This document contains no calculations or measurements, only machine-learned estimates of what each named method would give. Some random noise has been added.

In the ML-predicted DFT (r2SCAN) description of Sc at an interstitial site at an interface site in the Pd/Si(111) stack (remark: an idealized interface), the interfacial dopant segregation energy is -2.33 eV.
What does ML-predicted DFT (r2SCAN) give for the bulk-to-interface transfer energy (dopant energy at the best interface site minus that in the semiconductor) of the Sc_i defect at the Hf3Si2/Ge(111) interface (remark: an idealized interface)? -2.8 eV.
Here the segregation energy (best interface site versus semiconductor bulk, negative values favour pile-up) for the In-on-Si substitution at the boundary between SiGe(110) and a film of Ni (fcc) (remark: an idealized interface) is given by ML-predicted DFT (r2SCAN) as about -0.5 eV.
ML-predicted DFT (r2SCAN) interface segregation energy (referenced to the dopant inside the semiconductor, negative if the best interface site attracts it) for substitutional N at the interface of YGe on Si(001) (remark: an idealized interface): about -2.10 eV.
